# Neural-network predictions for possibly hypothetical materials (not first-principles results)

Formula & Space group & Method & Remark & Maximum zone-center phonon frequency (no LO-TO splitting) [cm-1] \\
\hline
K2MgSiS4 & C2 & ML-r2SCAN+rVV10 & without LO-TO splitting & 548 \\